ML-r²SCAN gives Y3CuGe2 in Pnma a formation energy from the elements of -0.8 eV per atom. ML-r²SCAN+rVV10 predicts that HgMg2Se3 in P-3m1 has a formation energy from the elements of -1.0 eV per atom. ML-r²SCAN+U+rVV10 gives V3Ge2S8 in P21/c a formation energy from the elements of -0.8 eV per atom. ML-r²SCAN predicts that Ba6SrAgSn8O24 in Amm2 has a formation energy from the elements of -2.3 eV per atom.